Surrogate-model predictions

surrogate r2SCAN+rVV10 gives Fm-3m Al(110) on Pa-3 PdAs2(100) an ideal work of separation of 1.69 J m⁻².
surrogate r2SCAN+rVV10 gives rhombohedral LiPb(01-12) grown on trigonal SiO2(10-11) (remark: this method failed a lab check: work of separation) an ideal work of separation of 1.91 J m⁻².
surrogate r2SCAN+rVV10 predicts that tetragonal Nb4O5(100) grown on hexagonal close-packed Os(0001) has an ideal work of separation of 4.28 J m⁻².
surrogate r2SCAN+rVV10 predicts that hexagonal NiAs(10-11) grown on orthorhombic Fe3Al2Si4(001) has an ideal work of separation of 3.52 J m⁻².
surrogate r2SCAN+rVV10 gives Fm-3m Au(110) on Pnma YCuS2(100) (remark: this method failed a lab check: work of separation) an ideal work of separation of 1.05 J m⁻².
surrogate r2SCAN+rVV10 predicts that face-centered cubic Pd(110) grown on half-Heusler YNiSb(110) (remark: this method failed a lab check: work of separation) has an ideal work of separation of 3.19 J m⁻².
surrogate r2SCAN+rVV10 predicts that orthorhombic CaAg(010) grown on zircon-type CaCrO4(100) (remark: this method failed a lab check: work of separation) has an ideal work of separation of 1.81 J m⁻².
surrogate r2SCAN+rVV10 gives rhombohedral NdAlO3(10-14) grown on cubic BeSe(110) an ideal work of separation of 1.09 J m⁻².
surrogate r2SCAN+rVV10 gives F-43m ZnSe(110) on F-43m InSb(110) an ideal work of separation of 0.28 J m⁻².
surrogate r2SCAN+rVV10 gives trigonal PtSe2(0001) grown on cubic TiW(111) [bcc (111)] an ideal work of separation of 3.46 J m⁻².
surrogate r2SCAN+rVV10 predicts that hexagonal Mo2GaC(0001) grown on tetragonal Nd2O2Te(103) (remark: this method failed a lab check: work of separation) has an ideal work of separation of 2.02 J m⁻².
surrogate r2SCAN+rVV10 predicts that orthorhombic CaAg(010) grown on orthorhombic MoP2(010) has an ideal work of separation of 1.84 J m⁻².
surrogate r2SCAN+rVV10 gives cubic Cs2TeCl6(110) grown on cubic antiperovskite Na3OCl(110) an ideal work of separation of 0.23 J m⁻².
surrogate r2SCAN+rVV10 gives the orthorhombic perovskite-type CaZrO3(001)–Al3Sc(111) interface (remark: this method failed a lab check: a work of adhesion's change between two substrates) an ideal work of separation of 1.29 J m⁻².
surrogate r2SCAN+rVV10 predicts that monoclinic Pd7Se2(001) grown on cubic PtSn2(111) has an ideal work of separation of 2.18 J m⁻².
surrogate r2SCAN+rVV10 gives face-centered cubic Ni(110) grown on D8m W5Si3(100) an ideal work of separation of 3.73 J m⁻².
surrogate r2SCAN+rVV10 gives tetragonal TiAlN2(110) [rock salt (100)] grown on orthorhombic BaZnOS(010) (remark: this method failed a lab check: work of separation) an ideal work of separation of 0.57 J m⁻².
surrogate r2SCAN+rVV10 predicts that cubic BN(110) grown on monoclinic SrBi2O4(100) has an ideal work of separation of 0.82 J m⁻².
surrogate r2SCAN+rVV10 predicts that Cmcm ScSi(111) on Pm-3m Sr3SnO(100) has an ideal work of separation of 1.34 J m⁻².
surrogate r2SCAN+rVV10 predicts that hexagonal Ti(0001) grown on cubic GaSb(100) (remark: this method failed a lab check: work of separation) has an ideal work of separation of 2.79 J m⁻².
surrogate r2SCAN+rVV10 predicts that cubic PrH2(110) grown on cubic AuZn(100) has an ideal work of separation of 1.95 J m⁻².
surrogate r2SCAN+rVV10 gives CuAu-I-type MnPt(110) grown on cubic Ta3Al2C(110) an ideal work of separation of 3.67 J m⁻².
surrogate r2SCAN+rVV10 gives hexagonal Tm(10-11) grown on cubic LuPd(110) an ideal work of separation of 2.43 J m⁻².
surrogate r2SCAN+rVV10 predicts that Fd-3m LaRh2(110) on P6/mmm ThNi2(10-11) has an ideal work of separation of 3.4 J m⁻².